# Estimates from a network trained on simulations for real and hypothetical materials (not calculations)

compound  symmetry  system  method  remark  result
NbAl2  P6/mmm  (10-11) surface  ML-r2SCAN  -  electron work function 4.45 eV
amorphous As-Se-Sn-Te (28 at.% Se, 24 at.% Sn and 6 at.% Te, balance As)  -  -  ML-HSE06  a learned potential made the glass  estimated electronic band gap ignoring tail states 1.52 eV
Fe₅Ba₅O₁₄  Pmmm  (0 0 1)-oriented surface  ML-r2SCAN  -  surface energy γ 0.78 J/m^2
Co₂Sr₆O₉  P3̄1m  (21̄1̄2)-oriented surface  ML-r2SCAN  -  ionisation energy 3.20 eV
amorphous Te-As-Ge (29 at.% As and 16 at.% Ge, balance Te)  -  -  ML-HSE06  a learned potential made the glass  estimated electronic band gap ignoring tail states 1.36 eV
ScInO3  R-3  Sn on In's site, in the growth that favours it most  ML-r²SCAN with HSE06 band edges  further charges may be stable  formation energy with the Fermi level at midgap -0.84 eV
trigonal Co₂AlSi₂(011̄1)/cubic LiBr(100) stack  -  -  ML-r²SCAN+rVV10 with HSE06 band edges  this method failed a lab check  electron injection barrier 3.30 eV
amorphous Ca77Zr12B4Mg7  -  -  ML-r2SCAN  a learned potential made the glass; the modulus is about 15% above a fully relaxed glass's  elastic modulus (E) 19.3 GPa
TiSi₂(010) (Cmcm)/cubic BaTe(100) interface  -  -  ML-r²SCAN+rVV10  this method failed a lab check  work of separation 0.88 J/m^2
Al(111) on TaN-ended Ta2N(10−11) (ε-Fe2N structure)  -  -  ML-r²SCAN+rVV10  this method failed a lab check  work of separation 2.37 J/m^2
Bi₂Ag₂HfBa  P3̄m1  -  ML-r²SCAN+rVV10  -  rigidity modulus 22.7 GPa
ordered CdSe₀.₅Te₀.₅  P4̄m2  Te-site vacancy, in the growth environment that most promotes this defect  ML-r²SCAN with HSE06 band edges  further charges may be stable  formation energy with the Fermi level at midgap 1.26 eV
IrCoMg₂P₂  Ibam  -  ML-r2SCAN  -  formation energy -0.56 eV per atom
NbNi₃/AlP(001) contact  -  -  ML-r²SCAN with HSE06 band edges  this method failed a lab check  electron injection barrier 0.74 eV
Ba₃Mg₃ScGe₄Rh₃  Pm3̄m  -  ML-r2SCAN  -  K0 63 GPa
monolayer BiOI in contact with Ag(100)  -  -  ML-r²SCAN+rVV10  -  unrelaxed work of adhesion 0.50 J/m^2
GaSb/In0.125Al0.1875Ga0.6875Sb on InAs(001)  -  -  ML-HSE06 with spin–orbit coupling  this method failed a lab check  valence band offset ΔEv (positive if lower in the second layer) 0.03 eV
CaNaP  P4/nmm  (0 0 1)-oriented surface  ML-r2SCAN  -  ionisation energy 2.82 eV
RbSn₂P₃O₁₂  R3̄  substitutional N impurity at the O site, in the growth environment that most promotes this defect  ML-r²SCAN with HSE06 band edges  further charges may be stable  formation energy with the Fermi level at midgap 2.70 eV
CdAg₂SiSe₄  Pmn2₁  -  ML-HSE06 with spin-orbit coupling where it matters, averaged at 300 K, over all directions  -  average effective mass of holes with the HSE06 hybrid functional 0.80 mₑ
NiZrB₄  Cmmm  (0 0 1)-oriented surface  ML-r2SCAN  -  electron work function 4.85 eV
B-W-Ta glass (33 at.% W and 27 at.% Ta, balance B)  -  -  ML-r2SCAN  a learned potential made the glass; the modulus is about 15% above a fully relaxed glass's  elastic modulus (E) 297 GPa
amorphous silicon titanium calcium oxide (Si₀.₄₉Ti₀.₃₁Ca₀.₂O₁.₈)  -  -  ML-r²SCAN+rVV10  a learned potential made the glass  formation energy relative to the pure elements -3.17 eV per atom
Sr2Cu2Tl  Cmmm  -  ML-r2SCAN  -  estimated E_gap 0.00 eV
Ni₂Si/AlAs(001) contact  -  -  ML-r2SCAN  -  interfacial energy 1.54 J/m^2
ZrRuSi/Si(110) contact  -  -  ML-r2SCAN  -  interfacial energy 1.01 J/m^2
Cu2Sb on GaN(000-1)  -  -  ML-r²SCAN with HSE06 band edges  this method failed a lab check  electron injection barrier 1.61 eV
Mn2IrS6  C2/m  -  ML-r²SCAN+rVV10  -  unscreened plasma frequency 1.45 eV
PdGa/InP(001) contact  -  -  ML-r²SCAN with HSE06 band edges  this method failed a lab check  electron injection barrier 0.45 eV
TiSn3O5  C2/m  -  ML-r²SCAN+rVV10  -  formation energy -2.02 eV per atom
trigonal MgI₂(0001)/rhombohedral RbHoSe₂(101̄4) stack, fit 3  -  -  ML-r²SCAN+rVV10 with HSE06 band edges  4f levels left out  valence band offset ΔEv (positive if lower in the substrate) -1.94 eV
β-In0.25Ga1.75O3/β-Al1.25In0.5Ga0.25O3 on β-In0.25Ga1.75O3(010)  -  -  an ML model of a dielectric-dependent hybrid with spin–orbit coupling  this method failed a lab check  valence band offset ΔEv (positive if lower in the second layer) 0.12 eV